Estimated by a model fitted to DFT

| compound | symmetry | system | theory | remark | result |
|---|---|---|---|---|---|
| AlAs | - | vacancy-assisted C on As sites (with V_As) with charge 0, zinc-blende | ML-predicted r2SCAN | - | migration barrier 2.56 eV |
| β-Ga2O3 | - | complex of Li in place of one Ga atom and Se substituting for O | ML-HSE06 | - | binding energy (positive if they attract) (Li_Ga(0) + Se_O(+2) → Li_Ga–Se_O(+2)) 3.98 eV |
| monoclinic HfO2 | P21/c | Fe substituting for Hf paired with a P_O substitution | surrogate HSE06 | shallow levels aren't counted | energy of the +6/+4 transition above the valence band top 1.22 eV |
| c-Si | - | complex of Ag substituting for Si and a Li atom at an interstitial site | ML-HSE06 | shallow levels aren't counted | transition level above valence band (-1/-2) 1.12 eV |
| SiC | P63mc | migration of interstitial Cr, 4H, charge +3 | surrogate r2SCAN | - | activation energy for migration 3.16 eV |
| rhombohedral LaAlO3 | - | N occupying one O site as a nearest neighbour of the Nb_Al substitutional defect | surrogate HSE06 | shallow levels aren't counted | position of the 0/-1 level above the VBM 4.77 eV |
| zinc-blende GaAs | - | substitutional K on the Ga site in the first coordination shell of the Na_Ga substitutional defect | ML-HSE06 | shallow levels aren't counted | ε(0/-1) above the valence band maximum 0.4 eV |
| HfZrO4 | Pc | Re on Zr's site next to interstitial Co, an ordered alloy | estimated HSE06 | - | binding energy (positive if they attract) (Re_Zr(-1) + Co_i(0) → Re_Zr–Co_i(-1)) 0.75 eV |
| monoclinic ZrO2 | P21/c | single Hf atom replacing Zr immediately neighbouring Re on the Zr sublattice | estimated HSE06 | - | pair binding energy at total charge -1 0.02 eV |
| corundum (Al2O3) | - | Ti on the Al site beside a S_O substitution | estimated HSE06 | - | defect-pair binding energy for S_O(0) + Ti_Al(0) → S_O–Ti_Al(0) 0.26 eV |
| wurtzite ZnO | - | Fe on Zn's site next to Mg on Zn's site | surrogate HSE06 | - | binding energy of the complex formed via Fe_Zn(+2) + Mg_Zn(0) → Fe_Zn–Mg_Zn(+2) 0 eV |
| hafnon, HfSiO4 | - | interstitial Ti atom in charge state +3 | ML-predicted r2SCAN | - | migration energy 0.64 eV |